Values estimated by a neural network for possibly hypothetical materials

La6Mg2Sn3Rh12 (C2/c) was studied in ML-r2SCAN, where its unscreened intraband plasma energy equals 2.47 eV. a Ba₂ZrO₄(001) [I4/mmm]/SiB₃(010) [Imma] junction was studied in ML-r²SCAN+rVV10, where its minimum interfacial distance equals 1.57 angstrom.